Output of a DFT surrogate for known or invented materials (not calculations).

compound  space group  method  remark  result
trigonal Cu2 Mg3 P4 Zn2(0001) surface  P-3m1  ML-DFT-r2SCAN  -  surface energy γ 0.53 J m-2
LaAsO4 in contact with 1L-MoS2  -  ML-r²SCAN with hybrid band edges  a learned potential made the glass; this method failed a lab check  CBO (insulator relative to the semiconductor) 2.48 eV
AlGa3N4(010) [wurtzite (11-20)]/HfO2(011) [Pbca] interface  -  ML-r²SCAN+rVV10  this method failed a lab check  W_sep 1.83 J m-2
bilayer ReO3F  -  ML-r²SCAN+rVV10  this method failed a lab check  work of separation W_sep 0.289 J m-2
triclinic Ca2 H1 Li1 O9 Si3(100) surface  P-1  ML-DFT-r2SCAN  -  ionization potential (IP) 7.19 eV
CuIrO3  P-1  ML-DFT-r2SCAN  -  room-temperature resistivity 76 uOhm cm
tetragonal As1 Ge1 V1(001) surface  P4/nmm  an ML model of the study of adsorption in HSE06+D4 (starting from r²SCAN's structures)  -  E_ads(N) from HSE06+D4 1.04 eV
tetragonal B4 Ge2 Na1 Y5  P4/m  ML-DFT-r2SCAN  -  enthalpy of formation -0.59 eV per atom